Pb5As3O9Cl (P63/m) was studied in ML-r²SCAN, where its m_h equals 2.59 m_0.
HgFe2F8 (P4/mcc) was studied in ML-r²SCAN, where its m_h equals 2.92 m_0.
monoclinic NaGe2LaSe4 (P2/m) was studied in ML-r2SCAN+rVV10, where its m_h equals 0.54 m_0.
monoclinic Co3Ti(GdO4)4 (Pm) was studied in ML-r2SCAN+U, where its m_h equals 3.9 m_0.
monoclinic K2SrSnO4 (P2/m) was studied in ML-r²SCAN, where its m_h equals 2.69 m_0.
Within ML-r2SCAN+rVV10, monoclinic C7H3AgN2O2S (P21/c) is found to have a m_h of 4.7 m_0.
Within ML-r2SCAN+rVV10, BaMg3Sc2Te5Se2 (P-4) is found to have a m_h of 0.77 m_0.
triclinic Cs3Mo4O13F·3H2O (P-1) was studied in ML-r²SCAN, where its m_h equals 24.7 m_0.
Within ML-r²SCAN, monoclinic Ga12Co2Sn2Se2O19 (C2) is found to have a m_h of 9.6 m_0.
monoclinic YSe3 (C2) was studied in ML-r2SCAN+rVV10, where its m_h equals 1.12 m_0.
orthorhombic Nd3RhO6 (Cmc21) was studied in ML-r2SCAN+U, where its m_h equals 9.4 m_0.
Within ML-r2SCAN+rVV10, monoclinic Ba6Cu2Cl4O7 (P21) is found to have a m_h of 11.0 m_0.
triclinic C11H13N3O8 (P-1) was studied in ML-r2SCAN+rVV10, where its m_h equals 13.7 m_0.
monoclinic PrBiHf2O7 (Cc) was studied in ML-r²SCAN, where its m_h equals 4.4 m_0.
Within ML-r²SCAN, LiBeAs (F-43m) is found to have a m_h of 0.35 m_0.
Within ML-r2SCAN+U, triclinic Cu7F18 (P-1) is found to have a m_h of 7.0 m_0.
Within ML-r²SCAN, orthorhombic SrMg4O5 (Cmc21) is found to have a m_h of 3.5 m_0.
Within ML-r2SCAN+rVV10, trigonal HoAuS2 (P3m1) is found to have a m_h of 0.70 m_0.
Within ML-r2SCAN+rVV10, triclinic S2N2Se3 (P-1) is found to have a m_h of 1.63 m_0.
Within ML-r²SCAN, monoclinic Li3Ca2PaO6 (C2/m) is found to have a m_h of 2.70 m_0.
monoclinic K2Na2ZrO4 (C2/m) was studied in ML-r²SCAN, where its m_h equals 6.0 m_0.
Within ML-r2SCAN+U+rVV10, triclinic Be2PdBr6 (P-1) is found to have a m_h of 4.2 m_0.
monoclinic Rb2Bi2MoW3O16 (Cm) was studied in ML-r²SCAN, where its m_h equals 4.1 m_0.
Within ML-r2SCAN+U, Co3Sc2O8 (C2/m) is found to have a m_h of 4.4 m_0.
orthorhombic LiHgCl3 (Cmc21) was studied in ML-r2SCAN+rVV10, where its m_h equals 2.35 m_0.
Within ML-r2SCAN+U, cubic Sr2NiHfO6 (Fm-3m) is found to have a m_h of 2.29 m_0.
tetragonal RbBaPaS4 (I4mm) was studied in ML-r2SCAN+rVV10, where its m_h equals 1.04 m_0.
Within ML-r²SCAN, monoclinic Ba3P3N7 (P2/c) is found to have a m_h of 1.82 m_0.
Within ML-r2SCAN+rVV10, triclinic Ca16SnGe15O48 (P-1) is found to have a m_h of 2.59 m_0.
KCoVCl6 (C2) was studied in ML-r2SCAN+U+rVV10, where its m_h equals 7.5 m_0.
Within ML-r2SCAN, averaged at 300 K, over all directions, rhombohedral SrSn(FeO3)2 (R-3) is found to have a mean hole effective mass m_h* of 5.4 m_0.
Within ML-r2SCAN+rVV10, rhombohedral C10H11BrO2 (R3m) is found to have a m_h of 8.2 m_0.